Estimates for ideal, clean interfaces

P42/mnm ZnF2(110) on P3121 GeO2(10-10) by ML-predicted r2SCAN+rVV10 -> ideal work of separation (W_sep) 1.59 J m⁻²
Co (0001)/WO3 (−101) interface by ML-predicted r2SCAN+rVV10 (remark: this method failed a lab check: a work of adhesion's change between two substrates) -> separation work 1.04 J m⁻²
cubic HfN (100) on monoclinic TaAs2 (10-1) by ML-predicted r2SCAN+rVV10 -> ideal work of separation (W_sep) 2.02 J m⁻²
orthorhombic SrRuO3 (100) on cubic Al (100) by ML-predicted r2SCAN+rVV10 -> ideal work of separation (W_sep) 2.29 J m⁻²
P-3m1 SiTe2(0001) on P212121 GeF2(101) by ML-predicted r2SCAN+rVV10 (remark: this method failed a lab check: work of separation) -> ideal work of separation (W_sep) 0.18 J m⁻²
cubic CoSi2 (111) on trigonal IrGe4 (0001) by ML-predicted r2SCAN+rVV10 -> ideal work of separation (W_sep) 3 J m⁻²
hexagonal BaAg5 (0001) on tetragonal VNi3 (112) by ML-predicted r2SCAN+rVV10 -> ideal work of separation (W_sep) 2.7 J m⁻²
tetragonal AlGaAs2 (100) [zincblende (110)] on rhombohedral AlF3 (01-12) by ML-predicted r2SCAN+rVV10 -> ideal work of separation (W_sep) 0.32 J m⁻²
cubic LaPb3 (111) on cubic Rb2PbCl6 (111) by ML-predicted r2SCAN+rVV10 (remark: this method failed a lab check: work of separation) -> ideal work of separation (W_sep) 1.62 J m⁻²
hexagonal Zr (10-10) on orthorhombic Ag2SO4 (111) by ML-predicted r2SCAN+rVV10 (remark: this method failed a lab check: work of separation) -> ideal work of separation (W_sep) 3.54 J m⁻²
hexagonal Zr (0001) on hexagonal Hf5Si3 (0001) by ML-predicted r2SCAN+rVV10 -> ideal work of separation (W_sep) 3.61 J m⁻²
hexagonal NiSb (10-11) on cubic VRh3 (100) by ML-predicted r2SCAN+rVV10 -> ideal work of separation (W_sep) 3.7 J m⁻²